# Predictions of a model fitted to DFT

Crystal, Space group, Theory, Remark, Result
monoclinic ordered Cd₂In₀.₅Al₀.₅AsSe₂, P2, ML-r²SCAN, -, estimated E_gap 0.95 eV
MnGaN2, I-42d, ML-r²SCAN+rVV10, -, formation energy -0.47 eV/atom
triclinic Mg₉Fe₁₀O₂₄, P1̄, ML-r²SCAN+U, -, electron band mass 8.9 mₑ
KTa0.5Sb0.5O3/Sr0.5Pb0.5ZrO3 on PrScO3(001), -, an ML model of a dielectric-dependent hybrid + SOC, this method failed a lab check, barrier height for holes going from the first layer to the second layer -1.32 eV